Estimates for ideal, clean interfaces

ML-estimated r2SCAN+rVV10 run on TmIn₃(111)/WSe₂(0001) junction (remark: this method failed a lab check: work of separation) finished: work of separation W_sep = 0.6 J m⁻²